Estimates, from a fitted model

Columns: ML-estimated Young's modulus [GPa]; ML-estimated bulk modulus K [gigapascals]; ML-estimated θ_D [K]; ML-estimated highest phonon frequency [cm⁻¹]; ML-estimated volume per atom [Å³]
Pt2Pb5, 59, 76, 144, 130, 25
Rh2CrGe, 200, 205, 332, 252, 13.6
Ce2Ge2O7, 140, 124, 421, 837, 13.8
Fe3Te2 [P4/mbm], 65, 46.6, 217, 256, 18.4
Mn0.3Cr0.7N0.97, 350, 230, 676, 589, 9.0
Ca2CdN2 [I4/mmm], 120, 80, 399, 597, 17.2
Sn(IMg)2, 34, 24.2, 183, 266, 31
Na2Se0.96O0.04, 37, 27.5, 278, 200, 26